Neural-network predictions:

With ML-r²SCAN, we obtain for Ba7Ca3ZnCu21 (space group R3m) an elastic stiffness constant C$_{12}$ of 35 GPa.